However they are worded, all statements below give machine-learned estimates of the named method's results, not calculations or measurements. Some random noise has been added.

Q: What is the ML-estimated HSE06 vacancy-dopant cluster binding energy (amount by which the neutral cluster lies below all its isolated neutral parts) for a vacancy decorated with one Bi and one Te on adjacent substitutional sites in Si? A: 5.1 eV.
The ML-estimated HSE06 value of the attachment energy (one extra neutral interstitial joining a neutral cluster, positive if bound) for interstitial vanadium held at a vacancy with three Ga on neighbouring lattice sites in Si (Fd-3m) is 2.3 eV.
Note that the ML-estimated HSE06 pair binding strength (energy by which the neutral pair lies below its separate neutral constituents) for a single Ta interstitial and an interstitial Zr atom side by side in litharge-type SnO is -0.1 eV.
If you need the neutral-pair binding energy (positive when the pair is more stable than its separate neutral parts) for the Hf interstitial adjacent to an interstitial Nb atom in germanium, ML-estimated HSE06 gives 2.0 eV.
Checked the ML-estimated r2SCAN interfacial segregation energy (energy at the preferred interface site, taking the semiconductor interior as zero) for the PdSn/Si(111) heterointerface hosting the Na interstitial (remark: an idealized interface) and got -2.1 eV.
Note on SiGe, ordered as zinc blende (the real alloy is random) containing an extra Co atom between lattice sites and a single H atom replacing Si as nearest neighbours: pair binding energy (energy of the isolated neutral defects minus that of the neutral pair) with ML-estimated HSE06 is 2.7 eV.
Question: For the first-neighbour pair formed by Ag at a site normally held by Ge and one Nb atom in an interstitial position in Ge, what is the pair stabilization energy (energy saved by combining two neutral defects into a neutral complex) in ML-estimated HSE06? Answer: 2.20 eV.
Using ML-estimated r2SCAN+rVV10, we find that the work of separation (relaxed, with the impurity staying on whichever surface gives the lower energy) for Mo(110) on TaN-ended ε-Fe2N-type Ta2N(11-21) with a sheet density of 9.8e14 P atoms per cm² between them (remark: this method has passed no lab check, and failed one on pairs that react) is 3.2 J/m2.
System: the B_Si substitutional defect at the interface of Tm on SiGe(001) (remark: an idealized interface); functional: ML-estimated r2SCAN; dopant segregation energy (best interface site relative to the semiconductor interior, negative if the interface is preferred): -0.8 eV.
Density functional theory with ML-estimated r2SCAN+rVV10 puts the relaxed work of separation (cost per unit area of detaching the film, with the impurity on the more favourable face) for La2SiO5(100) (X1 oxyorthosilicate structure) coated with Co(0001), with O at 0.50 monolayer coverage at the boundary (remark: this method failed a lab check: a work of adhesion's change between two substrates) at 0.8 J/m².
At the ML-estimated HSE06 level, the neutral-state binding energy for Nb at an interstitial site immediately neighbouring an extra Pt atom between lattice sites in zinc-blende GaAs is 1.1 eV.
For the binding energy (separated minus paired, all defects neutral) for the nearest-neighbour pair of substitutional Ge on the Sn site and substitutional Pt on the Sn site in rutile SnO2, the ML-estimated HSE06 value is -0.1 eV.
Method: ML-estimated HSE06; property: neutral binding energy (referenced to the two isolated neutral defects, positive if pairing is favoured); structure: the 1NN complex of a single vanadium adatom with an added Mo atom on top of the layer in monolayer WSe2; value: 2.3 eV.
Estimated pair binding strength (energy by which the neutral pair lies below its separate neutral constituents) for the first-neighbour pair formed by a vacancy left by a missing Al atom and a single W atom replacing Al in θ-Al2O3 (ML-estimated HSE06): 5.1 eV.
The ML-estimated HSE06 prediction for the interstitial detachment energy (cost of moving the added interstitial far from the cluster, all species neutral) of a monovacancy with one Be substituted in its first shell in Si (Fd-3m) with one O atom in an interstitial position attached is 2.79 eV.
The segregation energy (best interface site versus semiconductor bulk, negative values favour pile-up) that ML-estimated r2SCAN assigns to Al substituting for Si located at the Si(111)/HfRh3 boundary (remark: an idealized interface) is -1.07 eV.
